crystal & theory & remark & W$_{sep}$ [J m-2] \\
\hline
monoclinic GeS$_2$(001) covered by body-centered tetragonal In(110) & ML-r2SCAN+rVV10 & this method failed a lab check & 0.3 \\